Estimated by a model fitted to DFT

estimated r2SCAN predicts that Hf_i in the +2 charge state in bixbyite In2O3 has a diffusion barrier of 1.9 eV.

ML-HSE06 gives migration of interstitial manganese in Cu2O in Pn-3m (cuprite, charge +2) a migration barrier of 0.28 eV.

ML-predicted r2SCAN gives Br on interstitial sites in the -1 charge state in BAs in F-43m (zinc-blende) a migration barrier of 1.52 eV.

surrogate r2SCAN predicts that Sc migration by the interstitial mechanism in SrTiO3 in I4/mcm (tetragonal, charge +3) has a rate-limiting migration barrier of 1.78 eV.